Rough figures, taken from calculations and perturbed at random

monoclinic HfO2, C occupying one O site immediately neighbouring a single W atom replacing Hf / approximate HSE06 (remark: the host may rearrange around C_O–W_Hf(+7); C_O–W_Hf(+7) may not be converged; C_O–W_Hf can rearrange into a lower defect) / complex binding energy, C_O(+5) + W_Hf(+2) → C_O–W_Hf(+7) -1.67 eV